monoclinic HgZn$_{3}$Al$_{4}$Sb$_{4}$Te$_{4}$ [Pm, No. 6] by ML-r²SCAN+rVV10 → shear modulus μ 25.6 GPa
monoclinic C$_{15}$H$_{20}$N$_{2}$O$_{2}$ [C2, No. 5] by ML-r²SCAN → shear modulus μ 4.9 GPa